Machine-learning estimates, not calculations

According to estimated r2SCAN+rVV10, I4/m Ti5Se4(100) on Fm-3m PbS(110) (remark: this method failed a lab check: work of separation) has a work of separation of 0.5 J/m². According to estimated r2SCAN+rVV10, Ta2Ni(101)/Sr(10-11) has a work of separation of 2.1 J/m². At the estimated r2SCAN+rVV10 level, Ni2In3(10-10)/Ag3Sn(100) shows a work of separation of 2 J/m². At the estimated r2SCAN+rVV10 level, rhombohedral GeTe(11-20)/Sr2NBr(10-14) shows a work of separation of 0.9 J/m².